Estimates, from a fitted model

Columns: ML-estimated high-frequency permittivity; ML-estimated heat of formation [eV/atom]; ML-estimated low-frequency dielectric constant; ML-estimated bulk modulus [gigapascals]; ML-estimated atomic volume [Å³]
YTbO3 = 3.9 -3.9 18.0 152 14.4
Pb0.34Sn0.66Te = 43 -0.33 378 40.8 32
DyO4Sb = 3.8 -2.7 13.5 162 12.7
OMgF3 = 2.4 -2.4 4.83 32.3 12.1
Mg0.96Fe0.04O = 3.0 -3.0 10.5 166 9.4
CdBr = 4.7 -0.80 13.4 21.2 29
Si0.89Ge0.11 = 12 -0.05 11.9 93 20
Sr0.08Ba0.92AgSeCl = 5.0 -1.7 14.4 40.1 27
Mo4Li6O15 = 3.0 -2.2 6.1 37.3 13.6
Al0.9In0.1N = 4.3 -1.5 9.7 193 10.9
Al0.41In0.05Ga0.54N0.9Sb0.1 = 5.4 -0.9 11.0 165 12.5
Cd0.99In0.01S = 5.2 -0.77 8.8 61 25
MgAs = 10 -0.59 17.5 54 22
ZrWO5 = 3.6 -2.8 16.3 79 16.5
CaLiP = 7.1 -1.2 15.2 51 19.5
Mn7SbO12 = 5.7 -2.0 15.9 164 10.5
BaLaAsO = 7.3 -2.4 24.4 58 26
HfYO3 = 4.4 -3.8 17.2 170 12.8
YbTaSi2O8 = 3.4 -3.3 11.8 177 11.5
RbBr0.6Cl0.4 = 2.3 -2.1 4.79 15.4 39
NbNaSiO5 (Pnma, no. 62) = 3.6 -2.9 22.3 87 12.3
Al0.64In0.13Ga0.23N0.5As0.5 = 7.5 -0.66 12.4 111 16.5
TeTc3Br16 = 5.3 -0.50 6.7 11.6 32
Ag3Sn3V7S22 = 12 -0.71 17.3 48.7 19.3
ytterbium trihydride (YbH3) = 7.3 -0.51 13.6 56 9.4
VSe8Ga4 = 7.0 -0.73 11.4 35.7 25
KYTe4O10 = 3.9 -1.7 18.3 36.5 16.9
P21/c CuSn2P2O10 = 3.0 -2.1 7.3 100 12.2
NbSiLiO5 = 3.7 -2.9 18.5 93 11.6
LaDyO3 = 4.2 -3.8 27.6 145 15.3
EuS0.05Se0.95 = 6.1 -2.3 12.2 52 29
Ge0.02Ru0.98S1.97 = 13 -0.70 16.9 191 14.7